Machine-learning estimates, not calculations

[ML-predicted r2SCAN] Si (silicon), vacancy-mediated Ti diffusion on the Si sublattice, 1+ charge state: migration barrier = 2 eV
[surrogate HSE06] β-gallium(III) oxide, Ag-N pair (AgGa–NO): E_bind (positive = bound) for Ag_Ga^0 + N_O^+2 -> (Ag_Ga–N_O)^+2 = 2.56 eV
[ML-predicted HSE06] θ-aluminum oxide, Ni-Si pair (NiAl–SiAl) (remark: shallow levels aren't counted): charge-state transition level (+1/0) under the CBM = 5.42 eV
[ML-estimated HSE06] ZnO (zinc oxide), Be-La pair (BeZn–LaZn): E_bind (positive = bound) for EF at the CBM = 0.31 eV